{"formula": "Ge14H12CdO7", "sg": "Ima2, #46", "xc": "ML-r²SCAN+rVV10 shifted to the HSE06 gap", "refractive index at 589 nm": 2.3}
{"formula": "RaZrSiO5", "sg": "C2/c, #15", "xc": "ML-r²SCAN shifted to the HSE06 gap", "maximum theoretical PV efficiency for a 0.5-micrometer-thick absorber (direct absorption only) [%]": 0}
{"formula": "V8Sn3GeO28", "sg": "Pa-3", "xc": "ML-r²SCAN+U, of the electrons alone, at long wavelengths", "refraction index": 1.9}
{"formula": "MgY2O4", "sg": "P4122", "xc": "ML-r²SCAN", "single-crystal elastic constant C66 [GPa]": 54}
{"formula": "ordered Ba1.25Sr3.75MgAu2", "sg": "I4/mcm, #140", "xc": "ML-r²SCAN", "optical reflectivity R at 550 nm [%]": 65}
{"formula": "Sr15Al6Ga4N20", "sg": "P-4", "xc": "ML-r²SCAN + spin-orbit coupling", "r2SCAN+SOC band gap [eV]": 2.1}
{"formula": "calcium niobium oxide Ca4Nb2O9", "sg": "P-3m1, #164", "xc": "ML-r²SCAN", "effective mass of conduction electrons within the a–b plane [mₑ]": 1.9}
{"formula": "La3Rh7Cu2", "sg": "R-3m", "xc": "ML-r²SCAN", "volume-normalized absorption cross section of a small nanosphere in water (700–1350 nm) [μm²/μm³]": 3.2}